# Predictions of a model fitted to DFT for known or invented materials

Task: estimate the ML-r2SCAN result for Rh2Pd13MgGdCa2 (P-62m, no. 189).
Answer: interband ε_2 at 1 eV 40.7

Q: What does ML-r2SCAN give for In4Mg5Ge (P4/mmm, no. 123)?
A: The interband ε_2 at 1 eV is 18.1.

Task: estimate the ML-r2SCAN result for YSc5Fe4 (P4/mmm).
Answer: interband ε_2 at 1 eV 28.0

Task: estimate the ML-r2SCAN result for Zr2Co12P7 (P-6).
Answer: interband ε_2 at 1 eV 34.1

Q: What does ML-r2SCAN give for Ni14Al3Mg13Ca2 (I-42m, no. 121)?
A: The interband ε_2 at 1 eV is 36.1.

Q: What does ML-r2SCAN give for Rh5MgSi (P4/mmm, no. 123)?
A: The interband ε_2 at 1 eV is 55.9.

Task: estimate the ML-r2SCAN result for Ag2AuMg4 (R-3m, no. 166).
Answer: interband ε_2 at 1 eV 43.5

Task: estimate the ML-r2SCAN result for Ti2CuP2 (P-62m).
Answer: interband ε_2 at 1 eV 32.1

Q: What does ML-r2SCAN+rVV10 give for Sn6PSe3S2 (C2/m)?
A: The interband ε_2 at 1 eV is 7.4.

Q: What does ML-r2SCAN give for PtCr2ZrN (P4/mmm, no. 123)?
A: The interband ε_2 at 1 eV is 25.1.

Task: estimate the ML-r2SCAN result for NaRh2Ba6 (C2/m, no. 12).
Answer: interband ε_2 at 1 eV 20.0

Q: What does ML-r2SCAN give for GaAgY (Imm2, no. 44)?
A: The interband ε_2 at 1 eV is 34.1.

Task: estimate the ML-r2SCAN result for In5MoZr6 (Cmmm, no. 65).
Answer: interband ε_2 at 1 eV 33.5

Task: estimate the ML-r2SCAN result for Pt3Cu2GaAl12Mg6 (Amm2, no. 38).
Answer: interband ε_2 at 1 eV 44.0

Q: What does ML-r2SCAN give for Pt3Pd3Y2 (Pmmm, no. 47)?
A: The interband ε_2 at 1 eV is 7.9.

Q: What does ML-r2SCAN give for In3Ni4Sc2 (Cmce, no. 64)?
A: The interband ε_2 at 1 eV is 34.9.